Surrogate-model predictions

Task: estimate the ML-HSE06 result for Sn_i diffusion in 4H-SiC [P63mc, no. 186] (charge state +4).
Answer: migration barrier 3.52 eV

Task: estimate the surrogate HSE06 result for Ta_i diffusion in zinc-blende ZnSe [F-43m, no. 216] (charge state +1).
Answer: migration barrier 1.22 eV

Task: estimate the ML-estimated r2SCAN result for Ga_i diffusion in zinc-blende ZnS [F-43m, no. 216] (charge state +1).
Answer: migration barrier 1 eV

Q: What does ML-predicted HSE06 give for diffusion of the F_O-V_O complex in anatase TiO2 [I41/amd, no. 141] (charge state +1)?
A: The migration barrier is 2.49 eV.

Task: estimate the ML-predicted r2SCAN result for diffusion of the Ga_Si-V_Si complex in orthorhombic NiSi [Pnma, no. 62].
Answer: migration barrier 1.67 eV

Task: estimate the estimated HSE06 result for Ti_i diffusion in wurtzite ZnO [P63mc, no. 186] (charge state +4).
Answer: migration barrier 1.51 eV

Task: estimate the estimated r2SCAN result for diffusion of the Te_O-V_O complex in hexagonal La2O3 [P-3m1, no. 164] (charge state +2).
Answer: migration barrier 2.18 eV

Task: estimate the ML-estimated HSE06 result for Co_i diffusion in monoclinic ZrO2 [P21/c, no. 14] (charge state +3).
Answer: migration barrier 3.33 eV

Q: What does estimated r2SCAN give for Zn migration by the vacancy mechanism in TiC [Fm-3m] (rock-salt, on Ti's site, paired with a vacancy of Ti)?
A: The migration barrier is 4.83 eV.

Task: estimate the estimated HSE06 result for Fe_i diffusion in rock-salt MgO [Fm-3m, no. 225] (charge state +3).
Answer: migration barrier 0.88 eV

Task: estimate the surrogate r2SCAN result for diffusion of the Cu_Ga-V_Ga complex in β-Ga2O3 [C2/m, no. 12] (charge state -5).
Answer: migration barrier 1.79 eV

Task: estimate the ML-predicted r2SCAN result for diffusion of the Au_Nb-V_Nb complex in bcc Nb [Im-3m, no. 229].
Answer: migration barrier 1.24 eV

Q: What does ML-predicted r2SCAN give for Se migration by the vacancy mechanism in GaN [P63mc] (wurtzite, on N's site, paired with a vacancy of N, charge +2)?
A: The migration barrier is 4.2 eV.

Q: What does surrogate r2SCAN give for As_i diffusion in bulk 2H-WS2 [P63/mmc, no. 194] (charge state -1)?
A: The migration barrier is 1.04 eV.

Task: estimate the surrogate r2SCAN result for Te migration by the interstitial mechanism in SiO2 [P3221] (α-quartz, charge 0).
Answer: migration barrier 0.52 eV

Q: What does ML-predicted r2SCAN give for Mo_i diffusion in zinc-blende CdTe [F-43m, no. 216] (charge state +1)?
A: The migration barrier is 0.81 eV.

Q: What does ML-predicted HSE06 give for Pd_i diffusion in β-Si3N4 [P63/m, no. 176] (charge state +2)?
A: The migration barrier is 0.35 eV.

Task: estimate the estimated r2SCAN result for S migration by the vacancy mechanism in Sc2O3 [Ia-3] (bixbyite, on O's site, paired with a vacancy of O, charge +2).
Answer: migration barrier 1.93 eV

Q: What does ML-estimated HSE06 give for Hf_i diffusion in garnet Y3Al5O12 [Ia-3d, no. 230] (charge state +4)?
A: The migration barrier is 1.52 eV.

Q: What does surrogate r2SCAN give for Si_i diffusion in zinc-blende GaP [F-43m, no. 216] (charge state +1)?
A: The migration barrier is 0.93 eV.

Task: estimate the surrogate r2SCAN result for Bi migration by the interstitial mechanism in InP [F-43m] (zinc-blende, charge -1).
Answer: migration barrier 1.05 eV

Task: estimate the ML-estimated HSE06 result for diffusion of the Ti_B-V_B complex in zinc-blende BAs [F-43m, no. 216] (charge state -4).
Answer: migration barrier 3.82 eV

Task: estimate the ML-r2SCAN result for Sn_i diffusion in bulk 2H-WSe2 [P63/mmc, no. 194] (charge state 0).
Answer: migration barrier 1.16 eV

Task: estimate the ML-estimated r2SCAN result for S_i diffusion in corundum Al2O3 [R-3c, no. 167] (charge state 0).
Answer: migration barrier 1.5 eV

Q: What does ML-predicted r2SCAN give for diffusion of the Cl_O-V_O complex in bixbyite Y2O3 [Ia-3, no. 206] (charge state +1)?
A: The migration barrier is 2.67 eV.

Task: estimate the ML-r2SCAN result for Sc migration by the interstitial mechanism in SnO [P4/nmm] (tetragonal, charge +3).
Answer: migration barrier 0.92 eV

Q: What does estimated r2SCAN give for diffusion of the I_O-V_O complex in zircon-type HfSiO4 [I41/amd, no. 141] (charge state -1)?
A: The migration barrier is 4.52 eV.

Task: estimate the surrogate HSE06 result for W_i diffusion in rhombohedral YOF [R-3m, no. 166] (charge state +4).
Answer: migration barrier 2.27 eV

Task: estimate the ML-predicted r2SCAN result for diffusion of the Ta_Pt-V_Pt complex in fcc Pt [Fm-3m, no. 225].
Answer: migration barrier 1.49 eV

Task: estimate the ML-estimated r2SCAN result for diffusion of the Ge_Au-V_Au complex in fcc Au [Fm-3m, no. 225].
Answer: migration barrier 0.29 eV

Q: What does ML-r2SCAN give for Ta_i diffusion in cuprite Cu2O [Pn-3m, no. 224] (charge state +2)?
A: The migration barrier is 0.72 eV.

Task: estimate the ML-predicted r2SCAN result for diffusion of the Mg_Ge-V_Ge complex in diamond-cubic Ge [Fd-3m, no. 227] (charge state -2).
Answer: migration barrier 1.36 eV